Machine-learning estimates, not calculations

- GaP(110) [F-43m] covered by LuPd(110) [Pm-3m]: ML-estimated r2SCAN+rVV10 (remark: this method failed a lab check: work of separation) work of separation (WoS) 1.95 J/m2
- P6222 NbSi2(0001) on Fm-3m Pb(111): ML-estimated r2SCAN+rVV10 work of separation (WoS) 1.68 J/m2
- GaP(110) [F-43m] covered by NdAlO3(10-14) [R-3c]: ML-estimated r2SCAN+rVV10 work of separation (WoS) 0.97 J/m2
- AgAlTe2(101) [I-42d] covered by Er(0001) [P63/mmc]: ML-estimated r2SCAN+rVV10 (remark: this method failed a lab check: work of separation) work of separation (WoS) 2 J/m2
- CaP(10-10) [P-62m] covered by Si(100) [Fd-3m]: ML-estimated r2SCAN+rVV10 work of separation (WoS) 1.87 J/m2
- Fm-3m Ag(111) on R-3c IrF3(10-14): ML-estimated r2SCAN+rVV10 (remark: this method failed a lab check: work of separation) work of separation (WoS) 1.84 J/m2
- Mo2B(211) [I4/mcm] covered by Ni2Ge(001) [Pnma]: ML-estimated r2SCAN+rVV10 work of separation (WoS) 4.53 J/m2
- Fm-3m ScAs(100) on F-43m CdSe(100): ML-estimated r2SCAN+rVV10 (remark: this method failed a lab check: work of separation) work of separation (WoS) 0.51 J/m2
- PtGe2(110) [Pnnm] covered by Th(100) [Fm-3m]: ML-estimated r2SCAN+rVV10 work of separation (WoS) 2.84 J/m2
- Ti2AlN(0001) [P63/mmc] covered by HfH2(101) [I4/mmm]: ML-estimated r2SCAN+rVV10 work of separation (WoS) 3.44 J/m2
- Ti2AlN(0001) [P63/mmc] covered by YbIn(111) [Pm-3m]: ML-estimated r2SCAN+rVV10 work of separation (WoS) 3.1 J/m2
- Mo2B(211) [I4/mcm] covered by Rh(111) [Fm-3m]: ML-estimated r2SCAN+rVV10 work of separation (WoS) 5.45 J/m2